# Output of a DFT surrogate for materials that may not exist (not first-principles results)

Sn (tin) [I4_1/amd, tetragonal], dilute solid solution of iridium
functional: ML-r²SCAN
enthalpy of dissolution of the solute from its elemental form: 0.24 eV